Estimates for ideal, clean interfaces

Calculations on a ZrNi<sub>3</sub>(10-10)/hexagonal CdS(10-10) junction with surrogate r²SCAN+rVV10 (remark: this method failed a lab check: work of separation) yield a work of separation of 1.92 J/m². Calculations on a TiB(101)/Ga(001) junction with surrogate r²SCAN+rVV10 yield a work of separation of 3.59 J/m². Calculations on a ScTaO<sub>4</sub>(010)/MgPdF<sub>6</sub>(01-12) junction with surrogate r²SCAN+rVV10 yield a work of separation of 1.04 J/m². With surrogate r²SCAN+rVV10, we obtain for F-43m ErNiSb(110) on Fm-3m KCl(110) a work of separation of 0.98 J/m². With surrogate r²SCAN+rVV10, we obtain for a Ti<sub>8</sub>C<sub>5</sub>(0001)/Na(110) junction a work of separation of 1.34 J/m². With surrogate r²SCAN+rVV10, we obtain for a Hf<sub>2</sub>Si(101)/ScSi(010) junction a work of separation of 2.23 J/m². Calculations on a TiSi(110)/MoSe<sub>2</sub>(0001) junction with surrogate r²SCAN+rVV10 (remark: this method failed a lab check: work of separation) yield a work of separation of 0.59 J/m². With surrogate r²SCAN+rVV10, we obtain for a ScAs(100)/Sc<sub>5</sub>Ge<sub>3</sub>(10-10) junction a work of separation of 1.96 J/m². With surrogate r²SCAN+rVV10, we obtain for a HoMg(110)/Si(110) junction (remark: this method failed a lab check: work of separation) a work of separation of 3.1 J/m². Calculations on an YCu<sub>5</sub>(10-10)/Sr<sub>2</sub>NBr(0001) junction with surrogate r²SCAN+rVV10 (remark: this method failed a lab check: work of separation) yield a work of separation of 0.65 J/m². Calculations on a Bi(0001)/Al<sub>5</sub>C<sub>3</sub>N(0001) junction with surrogate r²SCAN+rVV10 (remark: this method failed a lab check: work of separation) yield a work of separation of 0.44 J/m². With surrogate r²SCAN+rVV10, we obtain for Fm-3m Rb2TeCl6(100) on Pnna GeAsSe(001) a work of separation of 0.15 J/m². With surrogate r²SCAN+rVV10, we obtain for a Nb(110)/CaAgAs(10-10) junction (remark: this method failed a lab check: work of separation) a work of separation of 2.82 J/m². Calculations on a ZnSe(110)/InI(010) junction with surrogate r²SCAN+rVV10 yield a work of separation of 0.28 J/m². Calculations on a TbMg(100)/NbAu<sub>2</sub>(10-10) junction with surrogate r²SCAN+rVV10 yield a work of separation of 3.62 J/m². Calculations on a Mg<sub>2</sub>Sn(111)/Sr<sub>2</sub>Ge(010) junction with surrogate r²SCAN+rVV10 yield a work of separation of 1.18 J/m². With surrogate r²SCAN+rVV10, we obtain for a Li(100)/Ca<sub>3</sub>PN(100) junction (remark: this method failed a lab check: work of separation) a work of separation of 1 J/m². With surrogate r²SCAN+rVV10, we obtain for a Hf(0001)/GaF<sub>3</sub>(0001) junction (remark: this method failed a lab check: work of separation) a work of separation of 3.07 J/m². With surrogate r²SCAN+rVV10, we obtain for an Ir<sub>4</sub>Si<sub>5</sub>(100)/AlSb(110) junction (remark: this method failed a lab check: work of separation) a work of separation of 1.39 J/m². With surrogate r²SCAN+rVV10, we obtain for Fm-3m HfN(100) on Fm-3m PrH2(110) a work of separation of 1.36 J/m². Calculations on an IrO<sub>2</sub>(101)/CuCrO<sub>2</sub>(11-20) junction with surrogate r²SCAN+rVV10 (remark: this method failed a lab check: work of separation) yield a work of separation of 1.47 J/m². Calculations on Pnma PdGe(101) on P63/mmc Dy(10-10) with surrogate r²SCAN+rVV10 yield a work of separation of 3.12 J/m². Calculations on a W<sub>2</sub>C(101)/TiRu(100) junction with surrogate r²SCAN+rVV10 yield a work of separation of 5.69 J/m². Calculations on a PtSn<sub>2</sub>(111)/hexagonal Co(0001) junction with surrogate r²SCAN+rVV10 yield a work of separation of 2.06 J/m².